Predictions of a model fitted to DFT for possibly hypothetical materials:

compound & space group & theory & remark & result \\
\hline
La2NiP & P21/m & ML-PBEsol + spin-orbit coupling & - & room-temperature resistivity 122 μΩ-cm \\
amorphous SiLaNbO$_{x}$N$_{y}$ (Si:La:Nb = 76:21:3, O:N = 51:49) & - & ML-r2SCAN+rVV10 & a learned potential made the glass & Young modulus 124 GPa \\